Crystal, Functional, Remark, Ec − EF at the interface [eV]
HfGe2/ZnO(000-1), ML-r2SCAN with HSE06 band edges, this method failed a lab check, 0.31
Cu2Sb/AlAs(001), ML-r2SCAN with HSE06 band edges, this method failed a lab check, 0.96
CoGa3/c-BN(001), ML-r2SCAN with HSE06 band edges, this method failed a lab check, 3.19
"NbRh3/Si(110), with segregated As", ML-r2SCAN with HSE06 band edges, this method failed a lab check, 0.54
ScSn2 on AlGaAs2(001), ML-r2SCAN with HSE06 band edges, this method failed a lab check, 0.56
YRh5 on InAs(001), ML-r2SCAN with HSE06 band edges, this method failed a lab check, -0.45
ZrNi/AlGaAs2(001), ML-r2SCAN with HSE06 band edges, this method failed a lab check, 0.75
ReSi on CdS(0001), ML-r2SCAN with HSE06 band edges, this method failed a lab check, 0.18
Co/3C-SiC(110), ML-r2SCAN with HSE06 band edges, this method failed a lab check, 0.62
IrGe/β-Ga2O3(-201), ML-r2SCAN with HSE06 band edges, this method failed a lab check, 0.55
HfN/GaSb(100), ML-r2SCAN with HSE06 band edges, this method failed a lab check, 0.47
PtSi on H-terminated diamond(111), ML-r2SCAN with HSE06 band edges, this method failed a lab check, 4.77